This document contains no calculations or measurements, only machine-learned estimates of what each named method would give. Some random noise has been added.

This section concerns Sc substituting for Si paired with interstitial Al at nearest-neighbour distance in SiGe, whose pair binding energy (energy of the isolated neutral defects minus that of the neutral pair) in ML-estimated HSE06 is 3.4 eV.
Checked the ML-estimated r2SCAN+rVV10 relaxed interfacial work of separation for the Pb(111)/Hf-ended HfB2(0001) (aluminium diboride structure) boundary decorated with N at an areal density of 11.8 nm^-2 (remark: this method has passed no lab check, and failed one on pairs that react) and got about 1.2 J/m2.
Our ML-estimated HSE06 estimate of the neutral binding energy (referenced to the two isolated neutral defects, positive if pairing is favoured) for the 1NN complex of substitutional Ru on the Si site with interstitial C in SiGe is 1.8 eV.
In ML-estimated HSE06, the defect binding energy (pair and separate parts all uncharged, positive means bound) associated with an extra B atom between lattice sites immediately neighbouring a single Mo atom replacing In in InGaAs2 (P-4m2) is 1.4 eV.
Within the ML-estimated r2SCAN approximation, the minimum segregation energy (interface minus semiconductor interior, at the most favourable site) for Al occupying one Si site placed at the Lu-on-Si(001) interface (remark: an idealized interface) takes the value about -1.3 eV.
For Cu(111) bonded to N-ended TaN(10-12) (tungsten carbide structure) with an amount of Ti equivalent to 0.10 ML in between (remark: not checked against measurements), we find the ML-estimated r2SCAN work of adhesion (energy per area to part the interface into relaxed surfaces, leaving the impurity where the energy is lower) to be about 1.98 J/m².
The relaxed interfacial work of separation obtained with ML-estimated r2SCAN for the RuAl(110)/aluminium diboride-type ScB2(10-11) stack with 1/4 ML of H between the layers (remark: not checked against measurements) is 2.33 J/m2.
Property: segregation energy (best interface site versus semiconductor bulk, negative values favour pile-up); system: substitutional P on the Si site placed at the ZrSi2 (C49)-on-Si(110) interface (remark: an idealized interface); ML-estimated r2SCAN value: about -0.8 eV.
In ML-estimated HSE06, the binding energy associated with the H interstitial paired with an extra Li atom between lattice sites at nearest-neighbour distance in InGaZnO4 (remark: all defects neutral) is 0.9 eV.
For the relaxed film-substrate work of separation for the Sn(100)/Ni2Si(210) (Co2Si structure) boundary decorated with a sheet density of 6.4e14 H atoms per cm² (remark: not checked against measurements), the ML-estimated r2SCAN value is about 0.6 J/m2.
